Si3SnZr2 [C222_1, No. 20] by ML-DFT (r2SCAN) -> real part of the dielectric function at 633 nm 5.7
B2FeRuZr [Pmc2_1, No. 26] by ML-DFT (r2SCAN) -> real part of the dielectric function at 633 nm 4.5